Ba3Sb2O [#55] was studied in ML-r2SCAN+rVV10 shifted to the HSE06 gap, where its direct absorption onset at α = 1 μm⁻¹ equals 1.35 eV.
Within ML-r2SCAN+rVV10 shifted to the HSE06 gap, Np3AsH3Br2Cl3 [P21/c] is found to have a direct absorption onset at α = 1 μm⁻¹ of 2.69 eV.
Tl2ZnPdF6 [#225] was studied in ML-r2SCAN+U shifted to the HSE06 gap, where its direct absorption onset at α = 1 μm⁻¹ equals 3.49 eV.
Within ML-r2SCAN+rVV10 shifted to the HSE06 gap, C15H8Si3NO2 [Cc] is found to have a direct absorption onset at α = 1 μm⁻¹ of 2.51 eV.
H16C21OF2 [#5] was studied in ML-r2SCAN+rVV10 shifted to the HSE06 gap, where its direct absorption onset at α = 1 μm⁻¹ equals 3.74 eV.
BaCu2WSeS3 [P1] was studied in ML-r2SCAN shifted to the HSE06 gap, where its direct absorption onset at α = 1 μm⁻¹ equals 1.68 eV.
Within ML-r2SCAN shifted to the HSE06 gap, BaCe2BiPN14 [#1] is found to have a direct absorption onset at α = 1 μm⁻¹ of 1.89 eV.
Within ML-r2SCAN shifted to the HSE06 gap, CdAg2MoAs2O8 [#2] is found to have a direct absorption onset at α = 1 μm⁻¹ of 2.59 eV.